Output of a DFT surrogate for possibly hypothetical materials (not first-principles results)

| crystal | symmetry | theory | result |
|---|---|---|---|
| BaLa2ZnO5 | I4/mcm | ML-r2SCAN shifted to the HSE06 gap | 589 nm birefringence 0.0200 |
| Au$_{10}$PdAg$_{3}$ | P6$_{3}$/mmc, hexagonal | ML-r²SCAN | lowest plasmon excitation energy 20.1 eV |